Predictions of a model fitted to DFT for possibly hypothetical materials

TiN (001)/Nb2O5 (100) (B-type pentoxide structure) stack by ML-r2SCAN+rVV10 with HSE06 band edges → n-type Schottky barrier 0.4 eV
Pt (111)/NaCl (001) (rock salt structure) stack by ML-r2SCAN+rVV10 with HSE06 band edges → n-type Schottky barrier 3.8 eV